Estimates from a network trained on simulations for possibly hypothetical materials

- amorphous Ta50Al37Ti13 oxide: ML-r²SCAN (remark: a learned potential made the glass) static relative permittivity 15
- In3SnTe4Rh in C2/m, Rh and Te on each other's sites, charge: 0: ML-r²SCAN E_f (close antisite pair) 2.3 eV
- Hg0.0625Cd0.9375S/AlSb on InP(110): ML-HSE06 with spin–orbit coupling (remark: this method failed a lab check) CBO (AlSb − Hg0.0625Cd0.9375S) 0.9 eV
- hexagonal Ru1 Sn2 Ti6(11-20) surface in P-62m: ML-r²SCAN E_vac − E_F 4.1 eV
- cubic O3 Ra1 Ti1(210) surface in Pm-3m: ML-r²SCAN surface formation energy 0.9 J/m²
- orthorhombic Dy6 S4 Tl1(110) surface in Cmcm: ML-r2SCAN+rVV10 E_vac − E_F 3.1 eV
- junction between β-(Al0.75Ga0.25)2O3 and β-AlIn0.5Ga0.5O3, pseudomorphic on β-Ga2O3(010): an ML model of a dielectric-dependent hybrid with spin–orbit coupling (remark: this method failed a lab check) VBO (β-Al1.5Ga0.5O3 − β-AlIn0.5Ga0.5O3) -0.1 eV
- monoclinic O48 S1 W11 Zn12 in C2: ML-r²SCAN m_e* 4 m_e
- Fm-3m NiSi2(111) on Fm-3m Mg2Sn(110): ML-r2SCAN+rVV10 (remark: this method failed a lab check) work of interfacial separation 1.3 J/m²
- Pd2B(110) [Pnnm] on a HfO2(001) [P42/nmc] substrate: ML-r2SCAN+rVV10 with HSE06 band edges (remark: this method failed a lab check) E_c − E_F at the interface 1.8 eV
- La8Ge3Te4S in R-3m: ML-r2SCAN+rVV10 predicted electronic band gap 0.0 eV
- Nb(110)–ML MoSi2N4 interface: ML-r2SCAN+rVV10 with HSE06 band edges (remark: this method failed a lab check) E_c − E_F at the interface 0.1 eV
- monoclinic Cu2 Se3 Te1 in Cc: ML-evGW0 predicted electronic band gap 0.8 eV
- triclinic Al4 Lu4 O11 in P1: ML-HSE optical permittivity ε_opt 4.3
- monoclinic Cl6 Li1 Sn1 V1 in C2/c: ML-r2SCAN+U+rVV10 m_e* 5 m_e
- BiIn2O3F3 in P21212: ML-G0W0 with spin-orbit coupling predicted electronic band gap 3.9 eV